formula & space group & method & estimated VBM–CBM gap [eV] \\
\hline
ScCu$_{4}$Ru & Cmmm, orthorhombic & ML-r2SCAN & 0.00 \\
Y$_{4}$PTe$_{3}$ & I4/mmm, tetragonal & ML-r²SCAN+rVV10 & 0.00 \\
Ti2CuIn & P4/mmm & ML-r²SCAN+rVV10 & 0.00 \\
KCuSnTe$_{2}$ & Pnma, orthorhombic & ML-r2SCAN & 0.79 \\
C$_{14}$H$_{20}$O$_{3}$S & C2, monoclinic & ML-r²SCAN+rVV10 & 4.20 \\
C$_{18}$H$_{24}$O$_{2}$ & P-1, triclinic & ML-r2SCAN & 3.67 \\
Rb$_{4}$NaPa$_{3}$O$_{12}$ & Im-3m, cubic & ML-r2SCAN & 0.00 \\
HgMnMo$_{2}$O$_{8}$ & R-3, rhombohedral & ML-r²SCAN+U & 2.29 \\